Properties predicted by machine learning for real and hypothetical materials:

Task: estimate the ML-r2SCAN with HSE06 band edges result for ErAu2 on Si(001) (remark: this method failed a lab check; 4f levels left out).
Answer: electron Schottky barrier 0.2 eV

Task: estimate the ML-r2SCAN+rVV10 result for Nb(110)/SnO2(110) (remark: this method failed a lab check).
Answer: work of separation W_sep 3.3 J m⁻²

Task: estimate the ML-r2SCAN result for amorphous Sr96La4 oxide (remark: a learned potential made the glass).
Answer: DC dielectric constant 14

Q: What does ML-r2SCAN+rVV10 give for Ca3PbSSe3 (Pm-3m)?
A: The shear modulus G is 35 GPa.

Task: estimate the ML-r2SCAN+rVV10 result for the (010) facet of Tl(SH)F2·H2S (Cm).
Answer: valence band maximum below the vacuum level 6.3 eV

Q: What does ML-r2SCAN+rVV10 give for amorphous Si65Mo35 oxynitride with 50% N (remark: a learned potential made the glass)?
A: The formation energy per atom is -1.8 eV per atom.

Task: estimate the ML-r2SCAN with hybrid band edges result for the amorphous Zr0.5Tm0.5O1.07N0.46/GaN interface (remark: a learned potential made the glass; this method failed a lab check; 4f levels left out).
Answer: ΔE_c (barrier for electrons) 0.9 eV

Task: estimate the ML-r2SCAN+rVV10 result for CaP6Sr8 (R-3).
Answer: electron band mass 0.5 m_e

Q: What does ML-r2SCAN+rVV10 with HSE06 band edges give for a cubic Nb3Te(110)/orthorhombic Ca2Ge(011) Schottky contact (remark: this method failed a lab check)?
A: The electron Schottky barrier is 0.4 eV.

Task: estimate the ML-r2SCAN result for FeGe on c-BN(110).
Answer: specific interfacial energy 4.0 J m⁻²

Task: estimate the ML model of a learned potential result for amorphous Si0.65Sr0.23Al0.12O1.71.
Answer: density 2.8 g/cm^3

Task: estimate the ML-r2SCAN+rVV10 result for PPtS6SeY9 (P2/m).
Answer: ΔH_f -2.1 eV per atom

Task: estimate the ML-r2SCAN+rVV10 with HSE06 band edges result for a tetragonal SrAu2O4(110)/tetragonal HfO2(100) junction.
Answer: valence band discontinuity ΔE_v (positive if higher in SrAu2O4) 0.7 eV

Q: What does ML-HSE06 give for MgHg2ZnSe4 (I-4)?
A: The predicted E_g is 1.3 eV.

Q: What does ML-r2SCAN+rVV10 give for Ba(110)/KBr(110) (remark: this method failed a lab check)?
A: The work of separation W_sep is 0.3 J m⁻².

Q: What does ML-r2SCAN+rVV10 give for AsAuCl6 (P-1)?
A: The ΔH_f is -0.6 eV per atom.

Task: estimate the ML-HSE06 result for PSe (Pmma).
Answer: predicted E_g 0.4 eV

Task: estimate the ML-r2SCAN result for PtN2 (Amm2).
Answer: shear modulus G 142 GPa

Task: estimate the ML-r2SCAN result for Cr4Fe4GaW3Zr (C2).
Answer: ΔH_f 0.1 eV per atom

Q: What does ML-HSE06+SOC give for a Ga0.875In0.125N/Al0.6875In0.3125N heterostructure (substrate: Al0.1875Ga0.8125N(0001)) (remark: this method failed a lab check)?
A: The valence band discontinuity ΔE_v (positive if higher in In0.125Ga0.875N) is 0.2 eV.

Q: What does ML-r2SCAN+rVV10 with HSE06 band edges give for a rhombohedral InBO3(10-14)/rhombohedral Al2O3(0001) junction?
A: The valence band discontinuity ΔE_v (positive if higher in InBO3) is -0.6 eV.

Q: What does ML-r2SCAN give for AsNb2Si2Th (P4/mmm)?
A: The predicted E_g is 0.0 eV.

Q: What does ML-r2SCANh give for B6Ca2In5O23Sc3 (Cm) (remark: without LO-TO splitting)?
A: The highest optical phonon frequency at Γ is 1278 cm⁻¹.

Task: estimate the ML-r2SCAN result for Ni9Pt2Rh (P4/mmm).
Answer: ΔH_f 0.0 eV per atom

Q: What does ML-r2SCAN+D3 give for amorphous Ga22Ge28Te50 (remark: a learned potential made the glass)?
A: The predicted E_g excluding tail states is 1.2 eV.

Q: What does ML-r2SCAN give for a neutral Cu vacancy in CuRhSe4Zn2 (I-42m) (in the copper-rich limit)?
A: The ΔE_f is 0.7 eV.

Task: estimate the ML-r2SCAN+rVV10 result for the orthorhombic Ag2SO4(001)/rhombohedral ZrCl2(0001) interface (remark: this method failed a lab check).
Answer: work of separation W_sep 0.3 J m⁻²

Q: What does ML-r2SCAN give for Li4O7V2 (C2/m)?
A: The electron band mass is 7 m_e.

Task: estimate the ML-HSE06 result for Ba6Sc8Zn2SeO23 (P2/c).
Answer: predicted E_g 3.9 eV

Q: What does ML-r2SCAN with HSE06 band edges give for a VB/β-Ga2O3(100) stack (remark: this method failed a lab check)?
A: The electron Schottky barrier is 0.1 eV.

Q: What does ML-HSE06 on a learned potential's paths give for Be_i diffusion in BeGeP2 (Pna2_1) (ion charge: 3, path: the easiest)?
A: The E_m is 0.5 eV.

Q: What does ML-TASK give for Al2GeP4Zn (I-4)?
A: The predicted E_g is 2.0 eV.